LiVAsHO₅ [Pbcm, orthorhombic] / ML-r2SCAN+U+rVV10 / lowest energy among non-FM spin configurations, referenced to FM -3 meV per magnetic atom